Estimates for ideal, clean interfaces

compound	theory	remark	W_sep [J m-2]
ε-GaSe(0001) on cubic NaF(100)	estimated r²SCAN+rVV10	-	0.2
TaN(10-11) (P-62m) on hexagonal close-packed Lu(0001)	estimated r²SCAN+rVV10	-	3.8
Ba(110) on YOF(0001) (rhombohedral oxyfluoride structure)	estimated r²SCAN+rVV10	this method failed a lab check: a work of adhesion's change between two substrates	0.5
body-centered cubic Mo(110) on cubic NaCl(100)	estimated r²SCAN+rVV10	this method failed a lab check: work of separation	0.4
I-43d Y2C3(100) on Fdd2 Sr3As4(110)	estimated r²SCAN+rVV10	this method failed a lab check: work of separation	1.3
P63/mcm Zr5Ge3(0001) on P63/mmc WS2(0001)	estimated r²SCAN+rVV10	this method failed a lab check: work of separation	1.3
face-centered cubic Pd(110) on cubic RuAl(111)	estimated r²SCAN+rVV10	-	4.7
orthorhombic Hf₃AlN(001) on orthorhombic LiC(011)	estimated r²SCAN+rVV10	this method failed a lab check: work of separation	1.7